Within ML-r2SCAN meta-GGA, monoclinic Ba₃RhTa₂O₉ (C2/c, #15) is found to have a conduction-band effective mass of 1.74 m_e. Within ML-r2SCAN+rVV10, Ca2BrF3 (P-4m2) is found to have a conduction-band effective mass of 0.55 m_e. Within ML-r2SCAN+rVV10, Sb3AsO2F4 (Aem2) is found to have a conduction-band effective mass of 0.81 m_e. orthorhombic K₆Li₂Lu₂Sn₃Cl₂₀ (Cmm2, #35) was studied in ML-r2SCAN+rVV10, where its conduction-band effective mass equals 1.59 m_e.